Neural-network predictions for real and hypothetical materials.

Compound & Symmetry & System & Theory & VBM depth below vacuum [eV] \\
\hline
monoclinic strontium titanium oxide (SrTiO$_3$) & P2/c & (010) slab, from the bulk band edges & ML-HSE06 & 6.7 \\